Estimates for ideal, clean interfaces

Compound & Method & Remark & Ideal work of separation [J/m²] \\
\hline
PdSe$_2$(001) with a Co$_2$FeAl(110) overlayer & surrogate r²SCAN+rVV10 & this method failed a lab check: work of separation & 1.84 \\
Cd(10$\bar{1}$1) with a CaAg(111) overlayer & surrogate r²SCAN+rVV10 & - & 1.63 \\
Al(111)/N-terminated ε-TaN-type TaN(11$\bar{2}$1) stack & surrogate r²SCAN+rVV10 & this method has passed no lab check, and failed one on pairs that react & 2.41 \\
ZnV$_2$O$_6$(10$\bar{1}$) with a La$_2$Pd$_2$O$_5$(110) overlayer & surrogate r²SCAN+rVV10 & - & 1.12 \\
Cu(111)/La$_2$O$_3$(0001) stack & surrogate r²SCAN+rVV10 & this method failed a lab check: a work of adhesion's change between two substrates & 0.91 \\
BaZnF$_4$(010) with a TiO(201) overlayer & surrogate r²SCAN+rVV10 & this method failed a lab check: work of separation & 1.09 \\
Al(001)/brookite-type TiO$_2$(001) stack & surrogate r²SCAN+rVV10 & this method failed a lab check: a work of adhesion's change between two substrates & 1.32 \\
SmSI(0001) with a Pd$_3$Te$_2$(010) overlayer & surrogate r²SCAN+rVV10 & this method failed a lab check: work of separation & 0.32 \\
hexagonal CdS(10$\bar{1}$0) with a Ti$_5$Al$_2$C$_3$(0001) overlayer & surrogate r²SCAN+rVV10 & this method failed a lab check: work of separation & 2.48 \\
In(001) with a NbRh$_3$(100) overlayer & surrogate r²SCAN+rVV10 & - & 3.08 \\
BaSb$_2$O$_6$(10$\bar{1}$2) with a SrMoO$_4$(001) overlayer & surrogate r²SCAN+rVV10 & - & 1.06 \\
LaSeF(0001) with a hexagonal BN(0001) overlayer & surrogate r²SCAN+rVV10 & - & 0.27 \\
P63/mmc Mg(10-10) on P63/mmc LiO(0001) & surrogate r²SCAN+rVV10 & this method failed a lab check: work of separation & 10.52 \\
YNiBi(110) with a NaRhO$_2$(10$\bar{1}$4) overlayer & surrogate r²SCAN+rVV10 & - & 2.02 \\
V(110) on Zr-ended SrZrO3(101) (orthorhombic perovskite structure) & surrogate r²SCAN+rVV10 & this method failed a lab check: a work of adhesion's change between two substrates & 2.19 \\
Sb(0001) with a Ni$_2$Ge(101) overlayer & surrogate r²SCAN+rVV10 & - & 1.38 \\
HoRh(100) with a Ti$_2$O$_3$(01$\bar{1}$2) overlayer & surrogate r²SCAN+rVV10 & - & 2.65 \\
Ti$_3$AlN(110) with a TiN(100) overlayer & surrogate r²SCAN+rVV10 & - & 3.63 \\
KPrO$_2$(10$\bar{1}$4) with a CoPt(001) overlayer & surrogate r²SCAN+rVV10 & this method failed a lab check: work of separation & 1.14 \\
Th(111) with a VTc(110) overlayer & surrogate r²SCAN+rVV10 & - & 3.68 \\
PbTe(111) with a Mo(100) overlayer & surrogate r²SCAN+rVV10 & this method failed a lab check: work of separation & 2.45 \\
Ir(001) on Ta2C(0001) (anti-CdI2 structure) & surrogate r²SCAN+rVV10 & this method has passed no lab check, and failed one on pairs that react & 7.35 \\
P-3m1 Sc2C(01-11) on Pm-3m CsBr(110) & surrogate r²SCAN+rVV10 & this method failed a lab check: work of separation & 0.7 \\
Gd$_3$NbO$_7$(010) with a HfSi(210) overlayer & surrogate r²SCAN+rVV10 & this method failed a lab check: work of separation & 1.06 \\
InS(100) with an orthorhombic BaTiO$_3$(010) overlayer & surrogate r²SCAN+rVV10 & - & 0.53 \\
Pd$_3$Te$_2$(110) with a ThNi$_2$(10$\bar{1}$1) overlayer & surrogate r²SCAN+rVV10 & - & 2.74 \\
PdCoO$_2$(01$\bar{1}$2) with a fcc Co(111) overlayer & surrogate r²SCAN+rVV10 & - & 2.8 \\
Li(110)/B-terminated YB$_2$(0001) stack & surrogate r²SCAN+rVV10 & this method has passed no lab check, and failed one on pairs that react & 4.13 \\
Pnma TaVO5(101) on P42/mnm SnO2(101) & surrogate r²SCAN+rVV10 & - & 1.39 \\
Nb$_2$O$_5$(100) with a RuB$_2$(001) overlayer & surrogate r²SCAN+rVV10 & this method failed a lab check: work of separation & 1.85 \\
Pbcm CaNb2O4(100) on Cmcm Sr3Sn2O7(100) & surrogate r²SCAN+rVV10 & - & 0.91 \\
Pd$_7$Se$_2$(10$\bar{1}$) with a Nb$_5$N$_6$(10$\bar{1}$0) overlayer & surrogate r²SCAN+rVV10 & - & 3.13 \\